This document contains no calculations or measurements, only machine-learned estimates of what each named method would give. Some random noise has been added.

Result for substitutional germanium on the Mo site with substitutional sulfur on the Se site as its nearest neighbour in 1L-MoSe2, ML-hybrid DFT (HSE06) level, complex binding energy (sum of the two neutral formation energies minus that of the neutral pair): 0.1 eV.
Result for Ni at a substitutional site complexed with an Ag interstitial (Ni_Ge–Agᵢ) in diamond-cubic germanium (No. 227), ML-hybrid DFT (HSE06) level, E_b (neutral pair from neutral constituents, energy cost of separating the pair): 1.2 eV.
The table lists the ML-hybrid DFT (HSE06) binding energy (positive = bound) for neutral defects for the complex formed by an interstitial chlorine atom and an interstitial ruthenium atom (Clᵢ–Ruᵢ) in cuprite (dicopper oxide) as about 2.2 eV.
ML-hybrid DFT (HSE06) predicts the defect-defect binding energy for the first-neighbour pair formed by the chromium adatom and one lithium atom adsorbed on the sheet in 1L-MoS2 (remark: all defects neutral) to be 2.02 eV.
Modelling interstitial Pd next to interstitial Ti in zinc-blende CdTe (F-43m) with ML-hybrid DFT (HSE06), one finds that the E$_b$ (energy released on pairing) for neutral defects is about 1.8 eV.
Checked the ML-hybrid DFT (HSE06) binding energy (positive if they attract) (between neutral defects) for a pair made of a Re substitutional on B and a La substitutional on B in zinc blende boron nitride and got 0.7 eV.
Note that the ML-DFT (r2SCAN) best-site segregation energy for interstitial titanium where CuAl meets Si(111) (remark: an idealized interface) is about -2.2 eV.
Note on a defect pair of an O-site vacancy and vanadium incorporated on the Al sublattice in rhombohedral perovskite LAO: binding energy (positive if they attract) (between neutral defects) with ML-hybrid DFT (HSE06) is 0.2 eV.
We report the ML-DFT (r2SCAN) separation energy per unit area (after relaxation, impurity kept on the side that minimizes the energy) for the Ca(111)/TaN-terminated Ta2N(-12-11) (ε-Fe2N structure) interface with fluorine at an areal density of 8.8 nm^-2 (remark: not checked against measurements) as 1.4 J m⁻².
System: Hf on Si(100) with the O_i defect at the interface (remark: an idealized interface); functional: ML-DFT (r2SCAN); segregation energy per atom (most stable interface position minus a position inside the semiconductor): -2.6 eV.
Q: What is the ML-DFT (r2SCAN) work of separation (relaxed, with the impurity staying on whichever surface gives the lower energy) for a layer of CuAu(101) on a substrate of Ni2Si(210) (Co2Si structure) with a sheet density of 1.1e15 carbon atoms per cm² sandwiched between them (remark: not checked against measurements)? A: 1.14 J m⁻².
For the P_Y–Se_O center in cubic yttrium oxide (#206), the binding energy for neutral pair from neutral constituents (positive = bound) expected from ML-hybrid DFT (HSE06) is 1.4 eV.
The value we adopt for the ML-DFT (r2SCAN) segregation energy (energy change on moving the dopant from inside the semiconductor to its most stable interface site) of iron at an interstitial site at the Li/SiGe(110) interface (remark: an idealized interface) is -0.89 eV.
Question: For C on O's site next to F on O's site in theta-Al2O3 (C2/m), what is the association energy (energy released on pairing) for neutral pair from neutral constituents in ML-hybrid DFT (HSE06)? Answer: 3.27 eV.
